Estimates, from a fitted model

For each compound: ML-estimated rigidity modulus [GPa]; ML-estimated highest optical mode frequency [cm-1]; ML-estimated volume per atom V₀ [Å³/atom]; ML-estimated enthalpy of formation from the elements [eV/at.]
MgZnPd2O6 67, 638, 10.57, -1.3
Cs0.8Rb0.2CdF3 26.0, 408, 17.76, -2.7
Zr2.09Ni2Sn0.91 66, 264, 17.05, -0.64
Sc0.7Ta0.3Co2 69, 327, 13.44, -0.34
Be1.92Zn0.08SiO4 96, 1134, 8.94, -3.1
P1.5As0.5O3 12.7, 1232, 15.14, -1.9
ScMn 42.2, 227, 17.72, -0.16
NbIr0.0482C0.9158 174, 657, 11.49, -0.66
ScHf2 (space group Fd-3m) 40.1, 190, 23.3, -0.07
Eu2SnO4 56, 561, 14.97, -2.8
Nb0.522Mo0.453Co0.6075V1.4175 79, 324, 14.18, -0.14
Zr2.48Ni2Sn0.52 51, 244, 17.55, -0.59
NbGe 90, 307, 16.62, -0.48
Fe2Si0.9Ge0.1Te4 15.8, 424, 25.3, -0.21
K2HfGe2O7 39.3, 893, 14.68, -2.5
Hf6AlSiC4 130, 654, 14.58, -1.0